Surrogate-model predictions

Within ML-predicted HSE06, a F atom at an interstitial site beside Ca replacing a Ge atom in tetragonal GeO2 (remark: shallow levels aren't counted) is found to have a transition level above valence band (0/-1) of 1.03 eV. Ca_Ta with a neighbouring V_Ta in Ta (bcc) was studied in ML-estimated r2SCAN, where its migration energy equals 1.02 eV.